| Formula | Space group | Case | Functional | Remark | Result |
|---|---|---|---|---|---|
| Cc BiScO3(010) on P63/mmc BN(0001) | - | - | ML-r2SCAN+rVV10 with HSE06 band edges | - | barrier height for holes going from BiScO3 to BN -0.51 eV |
| La2O2Se | P-3m1 | point defect N_O, in the growth that favours it most | ML-r2SCAN with HSE06 band edges | further charges may be stable | formation energy with the Fermi level at midgap 0.32 eV |